Predictions of a model fitted to DFT for possibly hypothetical materials (not first-principles results):

an ML model of a dielectric-dependent hybrid + spin-orbit coupling run on β-In0.25Ga1.75O3/β-Al1.5In0.5O3 on β-Al1.25Ga0.75O3(010) (remark: this method failed a lab check) finished: electron barrier from the first layer into the second = 1.08 eV
an ML model of a dielectric-dependent hybrid + spin-orbit coupling run on Ba0.5Sr0.5HfO3/LaGa0.25Sc0.75O3 heterojunction, coherently strained to (001)-oriented KTaO3 (remark: this method failed a lab check) finished: electron barrier from the first layer into the second = 0.95 eV